| crystal | symmetry | system | functional | remark | result |
|---|---|---|---|---|---|
| Cr3Ir/Al2O3 interface | - | - | ML-r2SCAN | a learned potential made the glass; this method failed a lab check | WF_eff 4.3 eV |
| Y13N15 | P2_1, #4 | zirconium at the yttrium position | ML-HSE06 | further charges may be stable | trap level Et − Ev (+1/0) 1.4 eV |
| Sr16Cu7FeO28 | P1, #1 | - | ML-r2SCAN+U | - | mh* 5 mₑ |
| NaMg2Ta3O9 | P-3c1 | (0001) surface | ML-r2SCAN | - | surface energy per unit area 1.0 J m⁻² |
| Ti4ScGe | I422, #97 | - | ML-r2SCAN, quasi-harmonic to first order | - | r²SCAN orientation-averaged coefficient of linear thermal expansion at 300 K 9 ppm/°C |
| MgB2 deposited on AlGaN2(10-10) | - | - | ML-r2SCAN with HSE06 band edges | this method failed a lab check | n-type Schottky barrier height 2.0 eV |
| Sc4TeS2 | Cmcm, #63 | (111) slab | ML-r2SCAN+D4 | - | E_vac − EF 3.2 eV |
| Sr5Ca2Bi5 | C2/m | - | ML-r2SCAN+rVV10 | - | plasma frequency 1.4 eV |
| non-crystalline La0.34Sr0.3Sb0.07Se0.29 | - | - | ML-r2SCAN | a learned potential made the glass | static relative permittivity 19 |
| Zn2CdS3 | Cc, #9 | - | ML-r2SCAN+rVV10 | - | mh* 0.9 mₑ |
| Hf5Ti3MnGa5C3 | P4/mbm, #127 | - | ML-r2SCAN | - | plasma frequency 2.1 eV |
| non-crystalline HfAlOxNy (Hf:Al = 56:44, O:N = 77:23) | - | - | ML-r2SCAN+rVV10 | a learned potential made the glass | energy of formation from the elements -3.0 eV atom⁻¹ |
| BMo4S8 | F-43m | (100) surface | an ML model of the study of adsorption in HSE06 (starting from r2SCAN+rVV10's structures) | - | DFT-HSE06 adsorption energy of atomic oxygen 1.1 eV |
| amorphous Ge36Ga20As44 | - | - | ML-r2SCAN | a learned potential made the glass | static relative permittivity 19 |
| SbAsSe3 | P2_1/m, #11 | - | ML-r2SCAN+rVV10 | - | mh* 0.5 mₑ |
| C4H7Cl3O | P2_1/c, #14 | (011) slab | ML-r2SCAN | - | ionization potential (IP) 6.5 eV |